Rough figures, taken from calculations and perturbed at random

approximate hybrid DFT (HSE06) gives the complex formed by strontium incorporated on the hafnium sublattice and a copper interstitial defect in m-hafnia a transition level above valence band (+2/+1) of 0.29 eV.

approximate hybrid DFT (HSE06) gives the complex formed by a substitutional aluminum atom and a substitutional phosphorus atom in diamond (carbon) a transition level below conduction band (+1/0) of 4.08 eV.

approximate hybrid DFT (HSE06) predicts that the complex formed by boron incorporated on the beryllium sublattice and a hydrogen interstitial defect in wurtzite beryllium oxide (space group P6₃mc) has a transition level above valence band (+2/0) of 4.25 eV.

approximate hybrid DFT (HSE06) gives the complex formed by gallium incorporated on the aluminum sublattice and an aluminum vacancy in α-aluminum oxide (remark: Ga_Al–v_Al(+2) can rearrange into a lower defect; Ga_Al–v_Al(+1) can rearrange into a lower defect; Ga_Al–v_Al can rearrange into a lower defect) a transition level above valence band (+2/+1) of 0.39 eV.

approximate hybrid DFT (HSE06) predicts that the complex formed by zirconium incorporated on the silicon sublattice and an oxygen interstitial in quartz (silica) (space group P3₂21) has a binding energy (positive if they attract) (between neutral defects) of 0.77 eV.

approximate hybrid DFT (HSE06) predicts that the complex formed by fluorine incorporated on the oxygen sublattice and a hafnium vacancy in hafnon (hafnium silicate) has a transition level above valence band (-1/-3) of 1.96 eV.

approximate hybrid DFT (HSE06) gives the complex formed by chlorine incorporated on the oxygen sublattice and nitrogen incorporated on the oxygen sublattice in monoclinic zirconium dioxide (space group P2₁/c) (remark: the host may rearrange around Cl_O–N_O(+2)) a transition level above valence band (+3/+2) of 1.69 eV.

approximate hybrid DFT (HSE06) predicts that the complex formed by boron incorporated on the gallium sublattice and beryllium incorporated on the gallium sublattice in wurtzite gallium nitride (space group P6₃mc) has a binding energy (positive if they attract) (between neutral defects) of 0.83 eV.

approximate hybrid DFT (HSE06) predicts that the complex formed by nitrogen incorporated on the phosphorus sublattice and tellurium incorporated on the phosphorus sublattice in cubic gallium phosphide has a binding energy (positive if they attract) (Fermi level at mid-gap) of -0.09 eV.

approximate hybrid DFT (HSE06) predicts that the complex formed by carbon incorporated on the nitrogen sublattice and a boron vacancy in c-boron nitride (remark: C_N–v_B(+1) can rearrange into a lower defect; C_N–v_B can rearrange into a lower defect) has a transition level above valence band (+1/0) of 0.2 eV.

approximate DFT (r2SCAN) predicts that Hf migration by the interstitial mechanism in LaAlO3 (space group R-3c) (rhombohedral, charge +4) (remark: In r2SCAN a form with the displaced host atom further from the guest, or the host further rearranged, lies up to 0.5 eV below the lowest compact form) has a migration barrier (in all three dimensions) of 3.59 eV.

approximate hybrid DFT (HSE06) predicts that the complex formed by carbon incorporated on the silicon sublattice and a nitrogen vacancy in β-silicon nitride (remark: C_Si–v_N can rearrange into a lower defect) has a transition level above valence band (+3/+1) of 0.97 eV.

approximate hybrid DFT (HSE06) gives the complex formed by tin incorporated on the gallium sublattice and an indium vacancy in InGaZnO₄ (IGZO) (space group P2/m) (an ordered alloy) (remark: Sn_Ga–v_In(-1) can rearrange into a lower defect; Sn_Ga–v_In(-2) can rearrange into a lower defect; Sn_Ga–v_In can rearrange into a lower defect) a transition level above valence band (-1/-2) of 0.94 eV.

approximate DFT (r2SCAN) predicts that Be migration by the interstitial mechanism in ZnO (space group P63mc) (wurtzite, charge +2) has a migration barrier (within the (0 0 1) plane) of 0.88 eV.

approximate hybrid DFT (HSE06) gives interstitial aluminum (Alᵢ) diffusion in fluorite-type calcium fluoride (space group Fm-3m) (charge state +1) a migration barrier (in all three dimensions) of 1.35 eV.

approximate DFT (r2SCAN) predicts that interstitial cobalt (Coᵢ) diffusion in bixbyite scandia (space group Ia-3) (charge state +1, unpaired electrons: 2) has a migration barrier (in all three dimensions) of 1.59 eV.

approximate DFT (r2SCAN) gives interstitial oxygen (Oᵢ) diffusion in fcc copper (space group Fm-3m) a migration barrier (in all three dimensions) of 0.34 eV.

approximate hybrid DFT (HSE06) predicts that the complex formed by beryllium incorporated on the indium sublattice and a phosphorus vacancy in zinc blende indium phosphide has a binding energy (positive if they attract) (between neutral defects) of 1.86 eV.

approximate hybrid DFT (HSE06) gives the complex formed by carbon incorporated on the oxygen sublattice and molybdenum incorporated on the indium sublattice in bixbyite indium(III) oxide (space group Ia-3) (remark: a level of C_O–Mo_In may be missing) a binding energy (positive if they attract) (C_O(+2) + Mo_In(+1) + 2 e⁻ → C_O–Mo_In(+1)) of 2.16 eV.

approximate hybrid DFT (HSE06) gives the complex formed by beryllium incorporated on the gallium sublattice and an indium vacancy in CuAu-I ordered GaInAs₂ (space group P-4m2) (an ordered alloy) (remark: Be_Ga–v_In(0) can rearrange into a lower defect; the host may rearrange around Be_Ga–v_In(0); Be_Ga–v_In can rearrange into a lower defect; v_In can rearrange into a lower defect) a binding energy (positive if they attract) (between neutral defects) of 1.3 eV.

approximate hybrid DFT (HSE06) predicts that interstitial lithium (Liᵢ) diffusion in zinc blende ZnTe (space group F-43m) (charge state +1) has a migration barrier (in all three dimensions) of 0.41 eV.

approximate hybrid DFT (HSE06) gives the complex formed by fluorine incorporated on the oxygen sublattice and nitrogen incorporated on the oxygen sublattice in zircon-type ZrSiO₄ (remark: F_O–N_O(+5) may not be converged; the host may rearrange around F_O–N_O(+5)) a transition level below conduction band (+5/+2) of 5.37 eV.

approximate hybrid DFT (HSE06) gives the complex formed by phosphorus incorporated on the silicon sublattice and a carbon vacancy in 4H-silicon carbide a transition level above valence band (0/-1) of 2.31 eV.

approximate hybrid DFT (HSE06) gives the complex formed by a silicon vacancy and a hydrogen interstitial defect in zinc blende SiGe (space group F-43m) (an ordered alloy) a transition level above valence band (+1/0) of 0.52 eV.

approximate hybrid DFT (HSE06) gives the complex formed by a substitutional carbon atom and a chlorine interstitial defect in c-silicon a binding energy (positive if they attract) (Fermi level at the valence band's top) of 0.1 eV.

approximate hybrid DFT (HSE06) predicts that interstitial nickel (Niᵢ) diffusion in bulk 2H-molybdenum disulphide (space group P6₃/mmc) (charge state 0) has a migration barrier (within the (0 0 1) plane) of 1.41 eV.

approximate hybrid DFT (HSE06) predicts that the complex formed by fluorine incorporated on the oxygen sublattice and a hydrogen interstitial defect in argutite (germania) (remark: at or just beyond a band edge in HSE06) has a transition level below conduction band (+2/0) of -0.54 eV.

approximate hybrid DFT (HSE06) gives the complex formed by rhenium incorporated on the tungsten sublattice and a selenium vacancy in 2H-tungsten diselenide (space group P6₃/mmc) (remark: the donor level of Re_W is probably too deep) a binding energy (positive if they attract) (Fermi level at the conduction band's bottom) of 0.87 eV.

approximate hybrid DFT (HSE06) predicts that the complex formed by titanium incorporated on the magnesium sublattice and a hydrogen interstitial defect in rock salt magnesium oxide has a transition level above valence band (+3/+2) of 2.97 eV.

approximate hybrid DFT (HSE06) predicts that the complex formed by strontium incorporated on the lanthanum sublattice and a lanthanum vacancy in hexagonal lanthana (remark: the host may rearrange around Sr_La–v_La(0); the host may rearrange around v_La(0)) has a binding energy (positive if they attract) (Sr_La(0) + v_La(0) → Sr_La–v_La(0)) of 1.44 eV.

approximate hybrid DFT (HSE06) gives an oxygen–titanium divacancy in antiferrodistortive STO (remark: sensitive to the host's soft mode; the perfect host can distort, which the reference lacks; the host may rearrange around v_O–v_Ti(+2); a lower state of v_O–v_Ti(+2) may be missing; the host may rearrange around v_Ti(0); v_Ti can rearrange into a lower defect) a binding energy (positive if they attract) (Fermi level at the host's own trapped hole's level) of 1.1 eV.

approximate DFT (r2SCAN) gives interstitial carbon (Cᵢ) diffusion in diamond-cubic germanium (space group Fd-3m) (charge state 0, unpaired electrons: 2) a migration barrier (in all three dimensions) of 0.66 eV.